Machine-learning estimates, not calculations

Calculations on a nickel–carbon defect pair (Ni_i–C_Ga) in monoclinic Ga2O3 with ML-predicted DFT-HSE06 yield a binding energy (positive if they attract) (Fermi level at the conduction band's bottom) of 1.34 eV.
With estimated DFT-HSE06, we obtain for Te on N's site next to interstitial H in wurtzite GaN (P63mc) a binding energy (positive if they attract) (Te_N(+1) + H_i(+1) → Te_N–H_i(+2)) of -0.33 eV.
With ML-estimated DFT-HSE06, we obtain for an iron–barium defect pair (Fe_Si–Ba_Si) in beta-Si3N4 (P6_3/m) a binding energy (positive if they attract) (Ba_Si(-2) + Fe_Si(-2) → Ba_Si–Fe_Si(-4)) of -1.53 eV.
Calculations on a tungsten–tungsten defect pair (W_Hf–W_Hf) in monoclinic HfO2 (P2_1/c) with ML-DFT-HSE06 yield a binding energy (positive if they attract) (W_Hf(+2) + W_Hf(+2) → W_Hf–W_Hf(+4)) of -0.59 eV.
With ML-estimated DFT-HSE06, we obtain for a zirconium–beryllium defect pair (Zr_Si–Be_Si) in quartz (SiO2) (P3_221) a binding energy (positive if they attract) (Be_Si(-1) + Zr_Si(0) → Be_Si–Zr_Si(-1)) of 0.57 eV.
With estimated DFT-r2SCAN, we obtain for F_i migration in WS2 (P6_3/mmc) (bulk 2H, q = +1) a migration barrier of 1.26 eV.
With ML-predicted DFT-HSE06, we obtain for a cobalt–bromine defect pair (Co_i–Br_O) in cubic In2O3 (remark: shallow levels aren't counted) a transition level above valence band (+4/+3) of 0.35 eV.
Calculations on an antimony–arsenic defect pair (Sb_Si–As_C) in 4H-SiC with ML-predicted DFT-HSE06 yield a binding energy (positive if they attract) (Fermi level at mid-gap) of -0.8 eV.
Calculations on Fe on C's site next to Si on C's site in C (Fd-3m) with ML-DFT-HSE06 yield a binding energy (positive if they attract) (Fe_C(-1) + Si_C(0) → Fe_C–Si_C(-1)) of -1.1 eV.
Calculations on diffusion of zirconium-site iron via zirconium vacancies in ZrO2 (P2_1/c) (monoclinic, q = -3) with ML-DFT-HSE06 yield a migration barrier of 2.78 eV.
With ML-DFT-HSE06, we obtain for N_i migration in CdTe (q = 0) a migration barrier of 0.87 eV.
Calculations on interstitial H next to interstitial vanadium (V, which isn't a vacancy) in zinc-blende SiGe (F-43m) (an ordered alloy) with surrogate DFT-HSE06 yield a binding energy (positive if they attract) (H_i(-1) + vanadium_i(+2) → H_i–vanadium_i(+1)) of 1.49 eV.